Rough figures, taken from calculations and perturbed at random

Task: estimate the approximate HSE06 result for the Ge_Zr-N_O complex in monoclinic ZrO2.
Answer: binding energy (positive if they attract) (Ge_Zr(0) + N_O(+4) → Ge_Zr–N_O(+4)) 1.73 eV

Q: What does approximate HSE06 give for the Be_Ga-Li_Ga complex in β-Ga2O3?
A: The reaction energy gain for Be_Ga(0) + Li_Ga(0) → Be_Ga–Li_Ga(0) is 0.79 eV.

Q: What does approximate HSE06 give for Mg on Hf's site next to Ti on Hf's site in Hf0.5Zr0.5O2 in hafnia's polar orthorhombic form, with Hf and Zr in alternate (001) planes (remark: the host may rearrange around Mg_Hf–Ti_Hf(+2); the host may rearrange around Mg_Hf(+1); a lower state of Mg_Hf(+1) may be missing)?
A: The pair binding energy (Mg_Hf(+1) + Ti_Hf(+1) → Mg_Hf–Ti_Hf(+2)) is 0.32 eV.

Q: What does approximate HSE06 give for a nearest-neighbor pair of a Si interstitial and Zn replacing a Si atom in diamond cubic Si (space group Fd-3m) (remark: Zn_Si–Si_i(+2) has rearranged away from the named sites)?
A: The Fermi-level-dependent binding energy at the valence band's top is 3.8 eV.

Task: estimate the approximate HSE06 result for the As_Si substitutional defect immediately neighbouring the Mg-on-Si substitution in alpha-quartz SiO2.
Answer: defect-pair binding energy for As_Si(+1) + Mg_Si(-1) → As_Si–Mg_Si(0) 1.74 eV

Q: What does approximate HSE06 give for Si at a site normally held by Hf as a nearest neighbour of Si on the Hf sublattice in monoclinic HfO2 (space group P21/c)?
A: The energy released by the reaction Si_Hf(-1) + Si_Hf(-1) → Si_Hf–Si_Hf(-2) is 0.57 eV.

Q: What does approximate HSE06 give for Al occupying one Mg site paired with Ti substituting for Mg at nearest-neighbour distance in rock-salt MgO?
A: The energy lowering upon pairing, Al_Mg(+1) + Ti_Mg(0) → Al_Mg–Ti_Mg(+1) is -0.12 eV.

Q: What does approximate HSE06 give for a complex of carbon replacing a gallium atom and lithium on the gallium site in wurtzite GaN?
A: The neutral-state association energy is 4.27 eV.

Q: What does approximate HSE06 give for a nearest-neighbor pair of substitutional F on the O sublattice and an Ag atom occupying a Zn site in wurtzite ZnO (space group P63mc)?
A: The binding energy in the neutral charge state is 2.38 eV.

Q: What does approximate HSE06 give for a complex of silicon in place of one arsenic atom and a silicon atom occupying an arsenic site in zinc-blende BAs?
A: The fixed-charge binding energy for Si_As(-1) + Si_As(-1) → Si_As–Si_As(-2) is -0.05 eV.

Task: estimate the approximate HSE06 result for substitutional magnesium on the aluminum sublattice beside carbon substituting for aluminum in α-Al2O3 (space group R-3c).
Answer: binding energy with pair and constituents neutral 5.08 eV

Q: What does approximate HSE06 give for the C_Si substitutional defect paired with a single H interstitial at nearest-neighbour distance in β-Si3N4?
A: The complex binding energy, C_Si(0) + H_i(-1) → C_Si–H_i(-1) is 1.74 eV.